According to ML-r²SCAN, rhombohedral Bi₃AgIr (101̄7) [#160] has a specific surface energy of 0.50 J/m².
At the ML-r²SCAN+rVV10 level, orthorhombic CsSrBr₃ (101) [#62] shows a specific surface energy of 0.28 J/m².